Within ML-r²SCAN with HSE06's shift, Si0.56Y0.23Sr0.14La0.07O1.286N0.282 glass (remark: a learned potential made the glass; this method failed a lab check) is found to have a predicted Tauc gap of 5.10 eV.

C10H12O4N2 [P2_1, No. 4] was studied in ML-r²SCAN0 (remark: without LO-TO splitting), where its top optical phonon equals 3465 cm⁻¹.

Gd2W2O7 [I4_1/a, No. 88] was studied in ML-r²SCAN+U, where its predicted band gap equals 1.02 eV.

Li4ZnP2 [R3m] was studied in ML-r²SCAN+rVV10, where its hole mass equals 0.55 m_e.